Q: What does ML-r2SCAN+rVV10 with HSE06 band edges give for aluminum on the magnesium site in As$_{2}$Ca$_{2}$Mg (space group Cmc2$_{1}$) (growth conditions most conducive to defect formation) (remark: further charges may be stable)?
A: The formation energy at the VBM for charge state 0 is 1.08 eV.